We used a machine-learned model to estimate what the named method would give for every value below; these are not calculations or measurements. Some random noise has been added.

The surrogate HSE06 value of the defect-pair binding energy for a defect pair in SnO (P4/nmm) with Y at a site normally held by Sn next to one Pd atom in place of a host Sn atom (remark: all defects neutral) is 0.6 eV.
If surrogate HSE06 is used for Cr at a site normally held by B next to O substituting for N in cubic BN (remark: all defects neutral), the resulting binding energy is 0.6 eV.
When Sn occupying one Ce site and Sb at a site normally held by O in adjacent positions in the CeO2 lattice (remark: all defects neutral) is treated with surrogate HSE06, the binding energy is about 4.71 eV.
Evaluating the pairwise binding energy for the nearest-neighbour configuration of the Ti_i defect and a single Cl interstitial in SrTiO3 (I4/mcm) (remark: all defects neutral) with surrogate HSE06 gives about 3.7 eV.
The short answer is that the surrogate HSE06 defect-defect binding energy for the 1NN complex of Ge on the Zr sublattice with one Sn atom in place of a host Zr atom in ZrO2 (remark: all defects neutral) is 0.38 eV.
For the binding energy (separated minus paired, all defects neutral) of Si occupying one Ga site immediately neighbouring the Cr interstitial in wurtzite GaN, surrogate HSE06 yields 0.2 eV.
If surrogate HSE06 is used for vanadium substituting for Te directly beside Ti on the Te sublattice in monolayer MoTe2, the resulting binding energy (cost of moving the two defects far apart, all species neutral) is about 0.8 eV.
When the first-neighbour pair formed by one Ru atom in an interstitial position and C substituting for S in WS2 (P63/mmc) is treated with surrogate HSE06, the neutral-pair binding energy is 2.5 eV.
The predicted pair dissociation energy (energy needed to split the neutral pair into isolated neutral defects) for the Zn_i defect and N on the O sublattice on neighbouring sites in Al2O3 (R-3c), using surrogate HSE06, is 5.3 eV.
